This document contains no calculations or measurements, only machine-learned estimates of what each named method would give. Some random noise has been added.

For Mo(110) on β-YF3-type YF3(010) with C at 4.8 atoms per nm² between them (remark: this method failed a lab check: a work of adhesion's change between two substrates), the interfacial work of separation expected from ML-predicted r2SCAN+rVV10 is 0.7 J/m².
For the work of separation (relaxed, with the impurity staying on whichever surface gives the lower energy) for rock salt-type VC(001) coated with Bi(0001), with Mn at 1.83 monolayer coverage at the boundary (remark: not checked against measurements), the ML-predicted r2SCAN value is 1.85 J/m².
We report the ML-predicted HSE06 association energy (energy released on pairing, with all species neutral) for an interstitial F atom as a nearest neighbour of substitutional N on the Ge site in SiGe, ordered as zinc blende (the real alloy is random) as about 2.8 eV.
Within the ML-predicted HSE06 approximation, the interstitial trapping energy (energy before capture minus energy after, neutral charge states throughout) for one N atom in an interstitial position held at a single SV defect in Si (Fd-3m) takes the value 4.8 eV.
The short answer is that the ML-predicted HSE06 neutral-interstitial binding energy for silicon containing the F interstitial attached to a vacancy decorated with three Mg on adjacent substitutional sites is about 3.97 eV.
The ML-predicted HSE06 data give the binding energy (cost of moving the two defects far apart, all species neutral) for a single Au atom replacing Ge as a nearest neighbour of the Li_i defect in SiGe, ordered as zinc blende (the real alloy is random) as about 1.2 eV.
ML-predicted HSE06 binding energy (cost of moving the two defects far apart, all species neutral) for the 1NN complex of one Ru atom in an interstitial position with an extra Pt atom between lattice sites in BN (F-43m): 2.25 eV.
Note that the ML-predicted r2SCAN bulk-to-interface segregation energy for Pd at an interstitial site at the junction of TiGe2 and Si(111) (remark: an idealized interface) is about -1.8 eV.
For Al on a host lattice site in the interfacial region of La3Se4/Ge(001) (remark: an idealized interface), the segregation energy per atom (most stable interface position minus a position inside the semiconductor) expected from ML-predicted r2SCAN is about -0.6 eV.
For an interface holding 6.0e14 atoms/cm² of N between Ti(0001) and FeB-type TiB(210) (remark: this method has passed no lab check, and failed one on pairs that react), the relaxed separation work (lower of the values for leaving the impurity on the film or on the substrate) expected from ML-predicted r2SCAN+rVV10 is 3.7 J/m².
The neutral complex binding energy that ML-predicted HSE06 assigns to InGaAs2 (P-4m2) with Pt on the In sublattice sitting right next to Co substituting for Ga is 0.5 eV.
The short answer is that the ML-predicted HSE06 complex binding energy (sum of the two neutral formation energies minus that of the neutral pair) for a defect pair in Si2N2O (Cmc21) with Bi on the O sublattice next to one Cr atom in an interstitial position is 4.5 eV.
The ML-predicted HSE06 prediction for the pair stabilization energy (energy saved by combining two neutral defects into a neutral complex) of the Al_i defect adjacent to one Cu atom in an interstitial position in SiGe, ordered as zinc blende (the real alloy is random) is about 0.3 eV.
For the interfacial dopant segregation energy of the amorphous ScTaO4/SiGe(001) interface with one Sc atom in an interstitial position (remark: an idealized interface; a learned potential made the glass), ML-predicted r2SCAN yields -4.8 eV.
Entry for Si occupying one Ge site at the boundary between Ge(111) and a film of ZrSi (remark: an idealized interface): ML-predicted r2SCAN bulk-to-interface segregation energy = 0.1 eV.
Estimated defect-pair binding energy (all species neutral, positive for attraction) for the 1NN complex of In occupying one Ge site with an extra B atom between lattice sites in Ge (ML-predicted HSE06): 1.1 eV.
The neutral-pair binding energy (positive when the pair is more stable than its separate neutral parts) that ML-predicted HSE06 assigns to a pair of adjacent defects in CdTe (F-43m) comprising substitutional In on the Cd site and a single Na interstitial is 0.4 eV.
The entry for Zr substituting for Ge as a nearest neighbour of Al occupying one Ge site in germanium (remark: all defects neutral) records the ML-predicted HSE06 defect-pair binding energy as 0.48 eV.
